Surrogate-model predictions for possibly hypothetical materials (not first-principles results):

(001)-oriented In5Cd8 surface (P-1); ML-r2SCAN+rVV10; surface formation energy: 0.57 J m⁻²
GaCoSn4Ge4W2 (R3m); ML-DFT (r2SCAN); ħω_p: 2.74 eV
SiS3 glass; ML-r2SCAN+D3 (remark: a learned potential made the glass); estimated band gap excluding tail states: 2.99 eV
PbTe (110)/ilmenite-type CaSnO3 (0001); ML-r2SCAN+rVV10 with HSE06 band edges; ΔE_v (PbTe relative to CaSnO3): 2.74 eV
CeMnCl3F3 (Cc); ML-hybrid DFT (HSE06); estimated band gap E_g: 1.59 eV
Sr3TeSe2 (Immm); ML-r2SCAN+rVV10; effective mass (holes): 0.66 m_0
tin silicon tungsten oxide glass (Sn0.72Si0.2W0.08O2.08); ML-r2SCAN with HSE06's shift (remark: a learned potential made the glass; this method failed a lab check); estimated Tauc gap: 3.12 eV
amorphous Si86La14 oxynitride with 27% N; an ML model of a learned potential; ρ: 3.14 g cm⁻³
ordered InSe0.25S0.75 (Pmn21); ML-DFT (r2SCAN); ion-clamped dielectric constant (r²SCAN): 6.55
(310)-oriented Ca2BeO3 surface (Cmc21), from the bulk band edges; ML-hybrid DFT (HSE06); VBM depth below vacuum: 5.07 eV
Mg5VCl12 (C2/m); ML-r2SCAN+U+rVV10; m_e*: 6.5 m_0
amorphous As83Sr17 oxynitride with 32% N; ML-DFT (r2SCAN) (remark: a learned potential made the glass); energy of formation (E_form): -1.52 eV atom⁻¹
LiMn3Al2O6(OH)6 (P1); ML-r2SCAN+U; effective mass (holes): 9.5 m_0
(100)-oriented Ge5Te6 surface (C2/m); ML-DFT (r2SCAN); E_vac − E_F: 4.90 eV
ZnO (0001) with an IrO2 overlayer; ML-DFT (r2SCAN); energy per unit interface area: 1.17 J m⁻²
La5Al4Rh2Au3 (R-3m); ML-DFT (r2SCAN); ħω_p: 2.74 eV
R3m InGaZnO4(11-20) on Fm-3m HfO2(111); ML-r2SCAN+rVV10 (remark: this method failed a lab check); ideal work of separation (W_sep): 1.33 J m⁻²
P-62m CaAgAs(10-10) on Fd-3m Ge(111); ML-r2SCAN+rVV10 with HSE06 band edges; ΔE_v (CaAgAs relative to Ge): 0.22 eV
Ba3CdON2 (P4/mmm), neutral N vacancy defect, in the nitrogen-rich limit; ML-DFT (r2SCAN); formation enthalpy: 0.47 eV
ZnGa2SnN4 (P-42m), Li replacing Zn; an ML model of the study of a defect (r2SCAN, against HSE06's band edges, with one trapped carrier's self-interaction removed) (remark: further charges may be stable); E_form (mid-gap Fermi level, growth conditions favoring the defect): 1.56 eV
(110)-oriented ordered Cs0.5Na0.5InSb4 surface (Pmn21); ML-r2SCAN+rVV10; surface formation energy: 0.48 J m⁻²
Ba2Pu2ScFeO12 (P-31c); ML-r2SCAN+U and HSE06; high-frequency dielectric constant: 4.30
strontium carbonate (SrCO3) (R-3c), O vacancy defect; ML-hybrid DFT (HSE06) (remark: further charges may be stable); ε(0/-) − E_v: 6.01 eV
copper (Cu) (P63/mmc), isolated Zn impurity; ML-DFT (r2SCAN); solution energy relative to the elemental solute: -0.25 eV